compound & space group & system & method & remark & result \\
\hline
SiS$_2$ & I$\bar{4}$2d, #122 & Si-site B & an ML model of the study of a defect (r2SCAN, against HSE06's band edges) & further charges may be stable & defect formation energy for a midgap Fermi level, minimized over the allowed atomic chemical potentials 0.47 eV \\
CoSeSi & P2$_1$/m, #11 & (100)-oriented surface & ML-RPBE & - & energy of hydrogen adsorption with the revised Perdew–Burke–Ernzerhof (RPBE) functional 0.09 eV \\
1L WSSe (S side down) supported on CoSi$_2$(110) & - & - & ML-r2SCAN+rVV10 & - & unrelaxed work of separation W$_{sep}$ 0.57 J m-2 \\
Ti$_{0.64}$Ca$_{0.36}$O$_{0.48}$N$_{0.78}$ glass & - & - & ML-r2SCAN+rVV10 & a learned potential made the glass & Young's modulus (Y) 117 GPa \\
Hf$_5$Ge$_3$ & P3m1, #156 & - & ML-LDA & - & bulk modulus 148 GPa \\
In$_2$Si$_3$B$_3$I$_{23}$ & Pbca, #61 & - & ML-r2SCAN+rVV10 & - & predicted VBM–CBM gap 2.32 eV \\
La$_2$Se$_3$ & Fddd, #70 & La-site Ga & ML-HSE & further charges may be stable & charge-state transition level (0/-1) referenced to the VBM 1.87 eV \\
LiMgInF$_6$ & P4$_2$nm, #102 & - & ML-HSE & - & ε$_∞$ 2.07 \\
In0.625Al0.375As0.5625Sb0.4375/Al0.125Ga0.875Sb on InAs(001) & - & - & ML-HSE06+SOC & this method failed a lab check & conduction-band offset (Al$_{0.125}$Ga$_{0.875}$Sb minus In$_{0.625}$Al$_{0.375}$As$_{0.5625}$Sb$_{0.4375}$) 0.33 eV \\
CsTb$_5$S$_8$ & C2/m, #12 & - & ML-QSGW & 4f levels left out & predicted VBM–CBM gap 4.18 eV \\
U$_6$PtSe$_2$ & P$\bar{6}$2m, #189 & vacancy-mediated Se self-diffusion, path: the easiest & ML-r2SCAN on a learned potential's paths & - & barrier height for migration 1.79 eV \\
CsBiMo$_2$O$_8$ & P$\bar{3}$, #147 & - & ML-r²SCAN & - & heat of formation -2.02 eV atom⁻¹ \\